crystal; space group; functional; result
Ba5 Y2; C2/c; ML-r²SCAN; universal anisotropy index 1.1
BaMoO4 (barium molybdate); I4_1/a; ML-r²SCAN; mean phonon frequency 344 cm-1